A fitted model's guesses for known or invented materials (not first-principles results):

(001) Sr4Au surface (Pm-3m, no. 221) | ML-r²SCAN | vacuum work function: 2.62 eV
(001) MnPt3Zn4 surface (I4/mmm, no. 139) | ML-r²SCAN | vacuum work function: 3.99 eV